Predictions of a model fitted to DFT (not calculations).

With ML-r2SCAN+rVV10, we obtain for Pb(001) on TeO2(100) (paratellurite structure) (remark: this method failed a lab check) an interfacial work of separation of 0.28 J/m2. With ML-r2SCAN meta-GGA, we obtain for the interface between Ir and CdSe(000-1) an interfacial energy of 1.57 J/m2. With ML-PBEsol+SOC, we obtain for Li6Ta3Te9Mo8 in Immm an electron-phonon resistivity at 300 K of 128 micro-ohm cm. Calculations on the LiAlO2(100) (γ-LiAlO2 structure)/Pt3Sn(111) interface with ML-r2SCAN+rVV10 with HSE06 band edges yield a φ_Bn of 3.02 eV. Calculations on the CaMoO4(001) (scheelite structure)/Ga(010) interface with ML-r2SCAN+rVV10 (remark: this method failed a lab check) yield an interfacial work of separation of 0.52 J/m2. With an ML model of a learned potential, we obtain for Ga0.1Sb0.43Te0.1S0.37 glass a ρ_mass of 4.88 g cm⁻³. With ML-r2SCAN meta-GGA, we obtain for Ca12Ge3Al in P4/mmm, tetragonal a predicted bandgap energy of 0.00 eV. With ML-r2SCAN+rVV10, we obtain for monolayer GeSe on Mo(110) a work of adhesion W_adh for rigid separation of 4.15 J/m2. Calculations on an I vacancy (V_I) in SrIF (strontium fluoroiodide) in P4/nmm, tetragonal with ML-DD-RSH-CAM (remark: further charges may be stable) yield a transition level ε(0/-1) measured from the VBM of 5.51 eV. With ML-r2SCAN+rVV10, we obtain for Zn5HgTeSe4O in Fdd2, orthorhombic a κ_L (avg., isotopically pure, 300 K, r2SCAN-BTE) of 1.53 W/mK. Calculations on Si0.07Te0.15Se0.78 glass with an ML model of a learned potential yield a ρ_mass of 4.22 g cm⁻³. With ML-r2SCAN+rVV10, we obtain for a Zn(10-10) contact to monolayer MoS2 a work of adhesion W_adh for rigid separation of 0.43 J/m2. Calculations on a neutral S vacancy (V_S) in Ag2BiAlS4 in Pmn2_1, orthorhombic (S-rich conditions) with ML-r2SCAN meta-GGA yield a defect formation enthalpy ΔH_f of 1.89 eV. With ML-r2SCAN meta-GGA, we obtain for Mg2TiCN4 in Cm, monoclinic a hole eff. mass of 1.15 m0. Calculations on crystalline AuRu on amorphous Al2O3 with 4.5 O/nm² between them with ML-r2SCAN meta-GGA (remark: a learned potential made the glass; this method failed a lab check) yield a WF_eff of 6.00 eV. With ML-r2SCAN+rVV10, we obtain for I4/mmm WSi2(001) on F-43m CuBr(110) (remark: this method failed a lab check) an interfacial work of separation of 1.20 J/m2.